Estimated by a model fitted to DFT

BaNb₄O₆(100) [P4/mmm] with a WC(101̄0) [P6̄m2] overlayer; ML-predicted r2SCAN+rVV10; W_sep 4.87 J/m^2
C2/m Ta2Te3(20-1) on Pnma Fe3C(010); ML-predicted r2SCAN+rVV10; W_sep 1.55 J/m^2
Y(0001)–S-ended Ti₂SC(0001) (211 MAX type) interface; ML-predicted r2SCAN+rVV10 (remark: this method has passed no lab check, and failed one on pairs that react); W_sep 3.51 J/m^2
Al(111)–YTaO₄(1̄11) (M′-fergusonite type) interface; ML-predicted r2SCAN+rVV10 (remark: this method failed a lab check: a work of adhesion's change between two substrates); W_sep 0.9 J/m^2